Predictions of a model fitted to DFT for real and hypothetical materials

[ML-r²SCAN] Hf2GaFe8Pt [#8]: largest atomic moment = 2.7 μB
[ML-r²SCAN] La3Au4Al4 [#217]: mean sound speed = 1.9 km/s